Q: What does ML-DFT-r2SCAN give for Sr2Au6Ge3 [P-4m2]?
A: The interband imaginary permittivity ε″ at 0.75 eV is 39.

Task: estimate the ML-DFT-r2SCAN result for Ti3MnGa2C2 [P3m1, no. 156].
Answer: interband imaginary permittivity ε″ at 0.75 eV 36